Machine-learning estimates, not calculations

zinc blende Si$_{0.5}$Ge$_{0.5}$, Cu interstitial defect neighboring a vanadium interstitial defect, long-range-ordered alloy; estimated HSE06; binding energy (positive if they attract) (Cu_i(0) + vanadium_i(0) → Cu_i–vanadium_i(0)) 1.07 eV
rhombohedral LaAlO3 (space group R-3c), Br on O's site next to P on Al's site; surrogate HSE06; binding energy (positive if they attract) (Br_O(+3) + P_Al(+2) → Br_O–P_Al(+5)) -0.79 eV
cubic CaF$_2$, Be dopant on a Ca site neighboring a Sr dopant on a Ca site; estimated HSE06; binding energy (positive if they attract) (Fermi level at mid-gap) 0.36 eV
zinc blende GaAs (space group No. 216), Ag dopant on a Ga site neighboring a Mo dopant on a Ga site; ML-predicted HSE06; binding energy (positive if they attract) (between neutral defects) 1.31 eV
monoclinic HfO2 (space group P21/c), Sn on Hf's site next to interstitial H; ML-predicted HSE06; binding energy (positive if they attract) (Sn_Hf(-2) + H_i(-1) → Sn_Hf–H_i(-3)) -0.14 eV
wurtzite ZnO, Sn dopant on a Zn site neighboring a Zr dopant on a Zn site; estimated HSE06; binding energy (positive if they attract) (Fermi level at mid-gap) -1.63 eV
wurtzite GaN (space group P63mc), Ti on Ga's site next to Zr on Ga's site; estimated HSE06; binding energy (positive if they attract) (Fermi level at the valence band's top) -0.35 eV
ordered Hf$_{0.5}$Zr$_{0.5}$O$_2$ (space group No. 7), Ga dopant on a Hf site neighboring a Ta dopant on a Zr site, long-range-ordered alloy; surrogate HSE06; binding energy (positive if they attract) (Ga_Hf(-1) + Ta_Zr(-3) → Ga_Hf–Ta_Zr(-4)) -0.12 eV
β-Si$_3$N$_4$ (space group No. 176), Mg dopant on a Si site neighboring a Zr dopant on a Si site; estimated HSE06; binding energy (positive if they attract) (Fermi level at the valence band's top) 0.71 eV
diamond-cubic Ge (space group No. 227), substitutional C dopant neighboring a substitutional Ca dopant; estimated HSE06; binding energy (positive if they attract) (between neutral defects) 1.05 eV
rutile GeO2 (space group P42/mnm), interstitial Cl next to interstitial Cl; ML-HSE06; binding energy (positive if they attract) (Cl_i(-1) + Cl_i(-1) → Cl_i–Cl_i(-2)) 0.74 eV
cubic Sc$_2$O$_3$ (space group No. 206), Ge dopant on a Sc site neighboring a Nb dopant on a Sc site; ML-HSE06; binding energy (positive if they attract) (Ge_Sc(+1) + Nb_Sc(+2) → Ge_Sc–Nb_Sc(+3)) -0.1 eV